At the ML-r2SCAN level, rubidium niobium fluoride (Rb3NbF8) in P63mc, No. 186 shows a hole mass of 14.9 m_e. At the ML-r2SCAN level, cerium niobium oxide (CeNbO4) in I41/amd, No. 141 shows a hole mass of 21.9 m_e.